Crystal, Symmetry, Case, Functional, Remark, Result
Ga15Si2N15, R3m, -, ML-r²SCAN and r²SCAN+rVV10, -, linear birefringence 0.040
Co5CrFe3NiP8, P2/m, -, ML-DFT-r2SCAN, -, C44 121.7 GPa
Zn6CuGa, Amm2, -, ML-DFT-r2SCAN, -, volume-normalized absorption cross section of a small nanosphere in water (400–700 nm) 6.68 μm²/μm³
Be16BiK12O28PZn2, I-4m2, -, ML-DFT-r2SCAN, -, mh* (ab plane) 2.72 m_e
AcK3Nb2O8, P-3m1, -, ML-DFT-r2SCAN, -, hole effective mass along the c axis 5.0 m_e
As3Li2Se3, C2/m, "H interstitial (H_i), under the most favorable growth conditions for the defect", ML-r²SCAN with HSE06 band edges, further charges may be stable, defect formation energy at the valence band maximum (q = +1) 0.70 eV
Ba4ErO16Tm7, Pmc21, -, ML-DFT-r2SCAN, -, stabilisation energy of the hole polaron 290 meV
CaO6V2Zr, R3, -, ML-r²SCAN+U shifted to the HSE06 gap, -, refractive index perpendicular to the c axis at 589 nm 2.27
P6SrY, P4/mmm, -, ML-DFT-r2SCAN, -, C33 114 GPa
BrCl3FeNa, P1, -, ML-r²SCAN+U+rVV10, -, separation of the two highest valence bands in the VBM spin channel 0.011 eV
Ca2Ga3Cu2SiPt3, R-3m, -, ML-DFT-r2SCAN, -, imaginary dielectric function ε2 (interband only) at 0.75 eV 48.1
CuCaPtO4, Imma, -, ML-r²SCAN + spin-orbit coupling, -, conduction band spin-splitting energy 0.0 meV
La2Pd2Y3, C2/m, -, ML-DFT-r2SCAN, -, Fermi-surface rms average of vF 2.70 ×10⁵ m/s
P63/mmc Ti2AlC(0001) deposited on R-3m CuGaO2(01-12), -, -, ML-r²SCAN+rVV10, -, shortest interatomic distance across the interface 1.98 Å
LaPt2Al10, Cmcm, -, ML-DFT-r2SCAN, -, optical reflectivity R at 633 nm 66.5 %
Co3Sb4, R-3m, -, ML-DFT-r2SCAN, -, bulk-to-shear modulus ratio 1.77